Rough figures, taken from calculations and perturbed at random

Si [Fd-3m], F migration by the interstitial mechanism, diamond-cubic, charge -1 by approximate r2SCAN -> hopping barrier for long-range diffusion (in all three dimensions) 0.17 eV
monoclinic HfO2, nearest-neighbour pair of S occupying one O site and a single Nb atom replacing Hf by approximate HSE06 (remark: a level of Nb_Hf–S_O may be missing) -> E(0/-1) − E_VBM 3.71 eV
α-Al2O3 [R-3c], V_Al vacancy beside substitutional C on the Al sublattice by approximate HSE06 (remark: the host may rearrange around v_Al(+1); v_Al can rearrange into a lower defect) -> complex binding energy for total charge +2 0.93 eV
4H-SiC [P63mc], Ga_Si-V_Si pair by approximate HSE06 (remark: Ga_Si–v_Si can rearrange into a lower defect; v_Si can rearrange into a lower defect) -> binding energy (positive if they attract) (Ga_Si(-1) + v_Si(-1) → Ga_Si–v_Si(-2)) -0.79 eV
monoclinic ZrO2, Cl_O-F_O pair by approximate HSE06 -> pair binding energy at total charge +2 -0.03 eV
β-Ga2O3 [C2/m], 1NN complex of the Ga monovacancy with a single Ca atom replacing Ga by approximate HSE06 (remark: Ca_Ga–v_Ga(-3) may not be converged; Ca_Ga–v_Ga(-4) may not be converged; Ca_Ga–v_Ga can rearrange into a lower defect) -> -3/-4 thermodynamic level below the CBM 1.94 eV